Properties predicted by machine learning.

ML-r²SCAN+U run on lead manganite (PbMnO₃) in Cc, absolute temperature 300 K finished: monoisotopic lattice thermal conductivity = 1.90 W/m-K
ML-r²SCAN run on magnesium metavanadate (MgV₂O₆) in Pbcn finished: directionally averaged lattice thermal conductivity κ_l at 300 K for a monoisotopic composition (Peierls–Boltzmann equation, r2SCAN) = 4.9 W/m-K